ML-DFT-r2SCAN gives CuGa4Al4Mg2Ca2 [R-3m] an elastic constant C13 of 30 GPa.
ML-DFT-r2SCAN predicts that TaZr3N4 [Cmmm] has an interband part of Im ε(ω) at a photon energy of 5 eV of 2.86.
ML-r2SCAN+U gives Ta5Ni2O15 [P2/c] (300 K) a 90% thermal conductivity accumulation frequency of 178 cm-1.
ML-r2SCAN+rVV10 gives Sr4RaTe5 [I4/mmm] (300 K) a phonon thermal conductivity κph in grains of size 100 nm of 3.71 W/m-K.
ML-r2SCAN+rVV10 predicts that PdBiYSe3 [Cmcm] has a ρ of 7.33 g/cm^3.
ML-r2SCAN+rVV10 shifted to the HSE06 gap predicts that Ba4Sr2ZnCd2Sb6 [P1] has a direct absorption edge (α = 10 μm⁻¹) of 1.89 eV.
ML-r2SCAN+rVV10 and r2SCAN predicts that BaCa4Te5 [I4/mmm] has an electron polaron binding energy of 34 meV.
ML-r2SCAN+rVV10 gives fcc rhodium(110)/anti-ThCr2Si2-type Gd2BiO2(001) a ΔΦ (Rh relative to Gd2BiO2) of 0.37 eV.